Surrogate-model predictions

compound	theory	remark	work of separation W_sep [J m⁻²]
I4/mmm In(110) on I4/m Ta4N5(001)	estimated r²SCAN+rVV10	-	1.3
ZrSi(210)–CuPd(110) interface	estimated r²SCAN+rVV10	this method has passed no lab check, and failed one on pairs that react	3.4
film of orthorhombic BiGaO3(100) on hexagonal ZnO(10-10)	estimated r²SCAN+rVV10	-	1.7
film of trigonal TiTe2(0001) on orthorhombic MgTi2O5(001)	estimated r²SCAN+rVV10	this method failed a lab check: work of separation	0.3
film of hexagonal Ta4AlC3(0001) on hexagonal Ti2InN(0001)	estimated r²SCAN+rVV10	-	5.6
film of hexagonal Ta2GaC(0001) on monoclinic TaSb2(001)	estimated r²SCAN+rVV10	-	4.3
Pnnm Zr2Se(010) on R-3 SbI3(0001)	estimated r²SCAN+rVV10	this method failed a lab check: work of separation	1.6
film of trigonal HfTe2(0001) on orthorhombic Cr3C(010)	estimated r²SCAN+rVV10	-	1.8
film of hexagonal NbN(10-11) on hexagonal BN(0001)	estimated r²SCAN+rVV10	this method failed a lab check: work of separation	0.9
film of tetragonal ZrSiSe(001) on cubic LaNi2(100)	estimated r²SCAN+rVV10	-	1.4
film of hexagonal TaSi2(10-10) on orthorhombic Cu2HgSiS4(110)	estimated r²SCAN+rVV10	this method failed a lab check: work of separation	1.5
film of orthorhombic CuSe2(010) on tetragonal ZrO2(001)	estimated r²SCAN+rVV10	this method failed a lab check: work of separation	0.3
film of tetragonal In(001) on cubic ZnAl2S4(100)	estimated r²SCAN+rVV10	this method failed a lab check: work of separation	0.3
I41md TaP(103) on Pm-3m CoAl(100)	estimated r²SCAN+rVV10	-	5
Fm-3m Pb(111) on I-42d MgSiAs2(001)	estimated r²SCAN+rVV10	this method failed a lab check: work of separation	0.9
B-terminated TaB2(0001)–Ca(001) interface	estimated r²SCAN+rVV10	this method has passed no lab check, and failed one on pairs that react	2.9
I-4 ZnAl2Te4(100) on P4/nmm BaHfN2(001)	estimated r²SCAN+rVV10	-	0.4
film of cubic CaF2(110) on cubic GaSb(110)	estimated r²SCAN+rVV10	-	0.3
film of cubic BaNbO3(111) on cubic Ta3Al2C(100)	estimated r²SCAN+rVV10	-	3
Fm-3m TiC(100) on Fm-3m ThGe(100)	estimated r²SCAN+rVV10	-	2.4
film of cubic HfMo2(111) on cubic Ta(110)	estimated r²SCAN+rVV10	-	5.7
film of cubic Pt(100) on trigonal V6C5(0001)	estimated r²SCAN+rVV10	-	5.2
Pm-3m CoAl(110) on Fm-3m Pd(110)	estimated r²SCAN+rVV10	-	4.3
film of cubic Ni(100) on tetragonal W5Si3(110)	estimated r²SCAN+rVV10	-	5
film of cubic TiPtSn(110) on cubic AlP(110)	estimated r²SCAN+rVV10	-	1.8
film of rhombohedral Ba2PCl(10-14) on monoclinic GdTaO4(010)	estimated r²SCAN+rVV10	-	0.6
film of rhombohedral RbHoS2(0001) on hexagonal Sc2O2S(0001)	estimated r²SCAN+rVV10	-	0.2
F-43m ScNiBi(110) on Pnma GdScO3(100)	estimated r²SCAN+rVV10	-	1.3
film of tetragonal Zr5Te4(110) on hexagonal LaCu2(10-10)	estimated r²SCAN+rVV10	-	1.5
I4/mmm MoSi2(101) on P213 CoSi(100)	estimated r²SCAN+rVV10	-	3.4
film of orthorhombic Ti6Ge5(010) on rhombohedral LaCuO3(11-20)	estimated r²SCAN+rVV10	-	5
I4/mmm HfH2(101) on Cmcm Ta3N5(110)	estimated r²SCAN+rVV10	this method failed a lab check: work of separation	2